Machine-learning estimates, not calculations

Compound; Theory; Remark; Result
monoclinic GeS2 (001) with a wurtzite CuI (10-10) overlayer; estimated r²SCAN+rVV10; -; separation work 0.16 J m⁻²
I41/amd HfSiO4(110) on P4/nmm PbClF(001); estimated r²SCAN+rVV10; -; separation work 0.31 J m⁻²
monoclinic ZrSe3 (101) with a cubic SrTiO3 (110) overlayer; estimated r²SCAN+rVV10; -; separation work 0.44 J m⁻²
trigonal BeF2 (10-10) with a tetragonal HgCdTe2 (100) [zincblende (110)] overlayer; estimated r²SCAN+rVV10; -; separation work 0.43 J m⁻²
triclinic Bi4O7 (010) with a fcc Pd (100) overlayer; estimated r²SCAN+rVV10; this method failed a lab check: work of separation; separation work 1.15 J m⁻²
Sn (100) deposited on LaScO3 (010); estimated r²SCAN+rVV10; this method failed a lab check: a work of adhesion's change between two substrates; ideal work of separation (W_sep) 1.12 J m⁻²
tetragonal Hf2Ge (101) with a hcp Tl (10-10) overlayer; estimated r²SCAN+rVV10; -; separation work 1.65 J m⁻²
L12 Ni3Si (100) with a WC-type ZrTe (10-11) overlayer; estimated r²SCAN+rVV10; -; separation work 3.61 J m⁻²